Estimates for ideal, clean interfaces

{"formula": "orthorhombic Nb2B3(010) covered by hexagonal NbN(10-10)", "xc": "ML-estimated r2SCAN+rVV10", "work of separation W_sep [J/m²]": 3.6}